Estimates, from a fitted model

Columns: ML-estimated stiffness coefficient C44 [GPa]; ML-estimated Debye characteristic temperature [K]; ML-estimated bulk modulus [gigapascals]; ML-estimated thermal conductivity κ [W/(cm K)]; ML-estimated heat of formation [eV/atom]
ordered K$_{1.5}$Rb$_{0.5}$CrO$_4$: 11.4, 270, 27.9, 0.0153, -2.08
Cu$_2$AlSc: 66, 385, 107, 0.384, -0.41
Cs$_{0.85}$Rb$_{0.15}$NiCl$_3$: 5.9, 181, 21.2, 0.0082, -1.58
Re$_{0.4}$B$_2$Ir$_{0.6}$: 199, 514, 330, 0.285, -0.29
Pt$_7$Ta$_3$: 98, 278, 256, 0.153, -0.71